Machine-learning estimates, not calculations

* Im-3m Mo(111) on I4/m Zr5Te4(110): estimated r²SCAN+rVV10 work of separation 2.07 J/m²
* tetragonal MoSi2(001) with an orthorhombic Mo2C(010) overlayer: estimated r²SCAN+rVV10 work of separation 4.14 J/m²
* hexagonal Nb5N6(10-10) with a body-centered tetragonal In(001) overlayer: estimated r²SCAN+rVV10 work of separation 2.12 J/m²
* orthorhombic Ba2ZnBi2(010) with an orthorhombic InBr(010) overlayer: estimated r²SCAN+rVV10 work of separation 0.53 J/m²
* Pnnm CuSe2(101) on C2/m TaAs2(10-1): estimated r²SCAN+rVV10 work of separation 0.77 J/m²
* rhombohedral CuAlO2(01-12) with a PbFCl-type LaSF(001) overlayer: estimated r²SCAN+rVV10 work of separation 0.59 J/m²
* La(001)/TaN-terminated TaN(10−11) (tungsten carbide type): estimated r²SCAN+rVV10 (remark: this method has passed no lab check, and failed one on pairs that react) work of separation 3.01 J/m²
* Cmc21 Cs2S3(010) on Pm-3m Sr3BiN(110): estimated r²SCAN+rVV10 work of separation 0.54 J/m²